Learned estimates of DFT results for real and hypothetical materials (not calculations)

When amorphous titanium zirconium silicon oxide (Ti0.44Zr0.42Si0.14O2) is calculated with ML-r²SCAN with HSE06's shift (remark: a learned potential made the glass; this method failed a lab check), the predicted Tauc-plot optical bandgap is 4.30 eV.
When amorphous Ni87Si13 oxide is calculated with ML-r²SCAN with HSE06's shift (remark: a learned potential made the glass; this method failed a lab check), the predicted Tauc-plot optical bandgap is 4.12 eV.
When a-Te-S-As (41 at.% S and 16 at.% As, balance Te) is calculated with ML-r²SCAN with HSE06's shift (remark: a learned potential made the glass; this method failed a lab check), the predicted Tauc-plot optical bandgap is 0.83 eV.
When a-SiYAlON (28.6 at.% Si, 8.5 at.% Y, 3.2 at.% Al, 29.9 at.% O and 29.9 at.% N) is calculated with ML-r²SCAN with HSE06's shift (remark: a learned potential made the glass; this method failed a lab check), the predicted Tauc-plot optical bandgap is 4.69 eV.
When a-Se-Ge-Te-P (36 at.% Ge, 17 at.% Te and 4 at.% P, balance Se) is calculated with ML-r²SCAN with HSE06's shift (remark: a learned potential made the glass; this method failed a lab check), the predicted Tauc-plot optical bandgap is 0.94 eV.
When amorphous boron germanium silicon sodium oxide (Ge/(B+Ge+Si+Na) = 0.25, Si/(B+Ge+Si+Na) = 0.24, Na/(B+Ge+Si+Na) = 0.17) is calculated with ML-r²SCAN with HSE06's shift (remark: a learned potential made the glass; this method failed a lab check), the predicted Tauc-plot optical bandgap is 5.61 eV.
When amorphous Sb23Se47Te30 is calculated with ML-r²SCAN with HSE06's shift (remark: a learned potential made the glass; this method failed a lab check), the predicted Tauc-plot optical bandgap is 0.82 eV.
We ran ML-r²SCAN with HSE06's shift on amorphous gallium zirconium oxide (Zr/(Ga+Zr) = 0.3) (remark: a learned potential made the glass; this method failed a lab check) and found that its predicted Tauc-plot optical bandgap is 4.43 eV.
When amorphous SiGaOx (Si:Ga = 90:10) is calculated with ML-r²SCAN with HSE06's shift (remark: a learned potential made the glass; this method failed a lab check), the predicted Tauc-plot optical bandgap is 6.31 eV.
When amorphous Sb42Ga29S29 is calculated with ML-r²SCAN with HSE06's shift (remark: a learned potential made the glass; this method failed a lab check), the predicted Tauc-plot optical bandgap is 0.50 eV.
We ran ML-r²SCAN with HSE06's shift on amorphous Si63Mo19Ta18 oxide (remark: a learned potential made the glass; this method failed a lab check) and found that its predicted Tauc-plot optical bandgap is 4.47 eV.
We ran ML-r²SCAN with HSE06's shift on amorphous Al76Ti12Hf12 oxide (remark: a learned potential made the glass; this method failed a lab check) and found that its predicted Tauc-plot optical bandgap is 4.38 eV.
We ran ML-r²SCAN with HSE06's shift on amorphous Ta47Hf31Al22 oxide (remark: a learned potential made the glass; this method failed a lab check) and found that its predicted Tauc-plot optical bandgap is 4.87 eV.
We ran ML-r²SCAN with HSE06's shift on a-SiAlMgCaON (22.7 at.% Si, 8.1 at.% Al, 7.7 at.% Mg, 4.3 at.% Ca, 32 at.% O and 25.1 at.% N) (remark: a learned potential made the glass; this method failed a lab check) and found that its predicted Tauc-plot optical bandgap is 5.00 eV.
When a-Ge-Si-O (cation ratio Ge:Si = 95:5) is calculated with ML-r²SCAN with HSE06's shift (remark: a learned potential made the glass; this method failed a lab check), the predicted Tauc-plot optical bandgap is 4.96 eV.
We ran ML-r²SCAN with HSE06's shift on amorphous tantalum boron oxide (Ta0.8B0.2O2.3) (remark: a learned potential made the glass; this method failed a lab check) and found that its predicted Tauc-plot optical bandgap is 4.74 eV.
When amorphous bismuth titanium oxide (Ti/(Bi+Ti) = 0.29) is calculated with ML-r²SCAN with HSE06's shift (remark: a learned potential made the glass; this method failed a lab check), the predicted Tauc-plot optical bandgap is 3.40 eV.
When amorphous Mo62Si38 oxide is calculated with ML-r²SCAN with HSE06's shift (remark: a learned potential made the glass; this method failed a lab check), the predicted Tauc-plot optical bandgap is 4.12 eV.
We ran ML-r²SCAN with HSE06's shift on amorphous Si56Ca24P11Na9 oxide (remark: a learned potential made the glass; this method failed a lab check) and found that its predicted Tauc-plot optical bandgap is 6.73 eV.
When amorphous Al54Zr23La23 oxynitride with 13% N is calculated with ML-r²SCAN with HSE06's shift (remark: a learned potential made the glass; this method failed a lab check), the predicted Tauc-plot optical bandgap is 4.41 eV.
We ran ML-r²SCAN with HSE06's shift on amorphous tantalum tellurium bismuth oxide (Te/(Ta+Te+Bi) = 0.3, Bi/(Ta+Te+Bi) = 0.13) (remark: a learned potential made the glass; this method failed a lab check) and found that its predicted Tauc-plot optical bandgap is 4.09 eV.
We ran ML-r²SCAN with HSE06's shift on amorphous Ge31Sb7Te62 (remark: a learned potential made the glass; this method failed a lab check) and found that its predicted Tauc-plot optical bandgap is 0.45 eV.
When amorphous titanium tantalum oxide (Ta/(Ti+Ta) = 0.3) is calculated with ML-r²SCAN with HSE06's shift (remark: a learned potential made the glass; this method failed a lab check), the predicted Tauc-plot optical bandgap is 4.13 eV.
When amorphous Si62Ag38 oxide is calculated with ML-r²SCAN with HSE06's shift (remark: a learned potential made the glass; this method failed a lab check), the predicted Tauc-plot optical bandgap is 3.95 eV.